{"compound": "Mg₂ScGaIr₁₂Rh₄", "space_group": "#87", "method": "ML-r2SCAN meta-GGA", "reflectance (650 nm) [%]": 70}